Learned estimates of DFT results for materials that may not exist (not first-principles results):

According to ML-r2SCAN with HSE06 band edges, LaCo5 on Si(001), with segregated Pt (remark: this method failed a lab check) has an n-type SBH of 0.5 eV.
According to ML-GGA-PBEsol, Cr2CoSi2 in C2/m has a modulus of rigidity (G) of 126 GPa.
According to ML-r2SCAN+rVV10, melt-quenched amorphous phosphorus silicon titanium oxide (P0.5Si0.41Ti0.09O2.25) (remark: a learned potential made the glass) has a Young's modulus of 60 GPa.
At the ML-r²SCAN level, the Mo2InCrVZr (11-20) surface in P3m1 shows a specific surface energy of 2.1 J/m^2.
At the ML-r2SCAN+rVV10 level, BiTl2Sc6Br5O9 in P1 shows a formation energy of -2.8 eV atom⁻¹.
At the ML-r2SCAN+U level, Nd5Ru2O12 (neodymium ruthenium oxide) in C2/m (remark: 4f levels left out) shows a predicted band gap E_g of 1.1 eV.
At the ML-HSE level, Zr5O4 (zirconium oxide) in I4/m shows a predicted band gap E_g of 0.0 eV.
At the ML-r²SCAN level, lanthanum dissolved at low concentration in body-centered tetragonal indium metal shows a solution enthalpy referenced to the pure solute element of -1.9 eV.